# Values estimated by a neural network for possibly hypothetical materials (not calculations)

Calculations on GaNbMoO7 [Cm] with ML-r²SCAN+rVV10 yield a bulk modulus of 126 GPa.
Calculations on the GaSb/InGaP (In content 50%) heterojunction, strained to InP (001) with ML-HSE06+SOC (remark: this method failed a lab check) yield an electron barrier from the first layer into the second of -0.36 eV.
With ML-r²SCAN with HSE06's shift, we obtain for amorphous Si–B–Al–O–N (30.3 at.% Si, 5 at.% B, 3.5 at.% Al, 36.7 at.% O and 24.5 at.% N) (remark: a learned potential made the glass; this method failed a lab check) an estimated Tauc gap of 5.33 eV.
Calculations on a Ni-for-Te substitution in Au2CdTe4 [I41/a] with ML-HSE06 (remark: further charges may be stable) yield a transition level above valence band (+1/0) of 0.17 eV.
Calculations on the VOF3(3-2-12) surface [R-3] with ML-r2SCAN yield a surface energy of 0.09 J/m².
Calculations on a Rh-for-O substitution in BaWO4 [I41/a] with ML-r²SCAN with HSE06 band edges (remark: further charges may be stable) yield a transition level above valence band (0/-1) of 3.82 eV.
Calculations on CaMn3(P2O7)2 [P21/c] with ML-r2SCAN yield a shear modulus of 45.3 GPa.
Calculations on PdVS2 [P-3] with ML-r2SCAN yield a formation energy of -0.81 eV per atom.